Estimates for ideal, clean interfaces

Crystal, Functional, Remark, Result
monoclinic As₂S₃(010) with a cubic Cu(110) overlayer, ML-predicted r2SCAN+rVV10, this method failed a lab check: work of separation, ideal work of separation (W_sep) 1.15 J/m²
CuZn(110) on top of C-terminated W₂C(110), ML-predicted r2SCAN+rVV10, "this method has passed no lab check, and failed one on pairs that react", separation work 2.65 J/m²
rhombohedral NaHoS₂(0001) with an orthorhombic Ta₃N₅(001) overlayer, ML-predicted r2SCAN+rVV10, -, ideal work of separation (W_sep) 1.1 J/m²
rhombohedral CaSnO₃(101̄4) with an orthorhombic ScSi(010) overlayer, ML-predicted r2SCAN+rVV10, this method failed a lab check: work of separation, ideal work of separation (W_sep) 2.21 J/m²
trigonal MgBe₂N₂(0001) with a tetragonal MoO₂(001) overlayer, ML-predicted r2SCAN+rVV10, this method failed a lab check: work of separation, ideal work of separation (W_sep) 1.52 J/m²
hexagonal GaN(101̄0) with an orthorhombic Sr₂Ge(100) overlayer, ML-predicted r2SCAN+rVV10, -, ideal work of separation (W_sep) 1.58 J/m²
Fm-3m Co2FeAl(110) on I4/mmm Gd2BiO2(101), ML-predicted r2SCAN+rVV10, -, ideal work of separation (W_sep) 1.68 J/m²
hexagonal Be(0001) with a cubic YMg(100) overlayer, ML-predicted r2SCAN+rVV10, -, ideal work of separation (W_sep) 2.7 J/m²
cubic Ag(110) with a rhombohedral Ni₃S₂(101̄1) overlayer, ML-predicted r2SCAN+rVV10, -, ideal work of separation (W_sep) 1.42 J/m²
I41/amd Sn(110) on P-3m1 Tm2O2S(01-11), ML-predicted r2SCAN+rVV10, this method failed a lab check: work of separation, ideal work of separation (W_sep) 0.8 J/m²
cubic LaAlO₃(100) with a cubic HoMg(100) overlayer, ML-predicted r2SCAN+rVV10, this method failed a lab check: work of separation, ideal work of separation (W_sep) 3.16 J/m²
trigonal MgAl₂C₂(0001) with a tetragonal TiSb₂(101) overlayer, ML-predicted r2SCAN+rVV10, this method failed a lab check: work of separation, ideal work of separation (W_sep) 1.1 J/m²
rhombohedral CuGaO₂(011̄2) with a cubic RuSi(100) overlayer, ML-predicted r2SCAN+rVV10, -, ideal work of separation (W_sep) 1.41 J/m²
monoclinic MgWO₄(110) with a hexagonal AuSn(101̄1) overlayer, ML-predicted r2SCAN+rVV10, this method failed a lab check: work of separation, ideal work of separation (W_sep) 0.41 J/m²
cubic SrO(100) with a cubic Mg₃NF₃(100) overlayer, ML-predicted r2SCAN+rVV10, -, ideal work of separation (W_sep) 0.67 J/m²
tetragonal Pt₂Si(112) with a cubic Cu(110) overlayer, ML-predicted r2SCAN+rVV10, -, ideal work of separation (W_sep) 3.02 J/m²